Surrogate-model predictions for materials that may not exist

stack with a mixed oxide of tantalum (50%) and thulium (50%) between amorphous SiO2 and amorphous HfO2; ML-DFT-r2SCAN (remark: a learned potential made the glass; this method failed a lab check; the HfO2 is largely crystalline); threshold-voltage change (ΔVTH) -0.083 V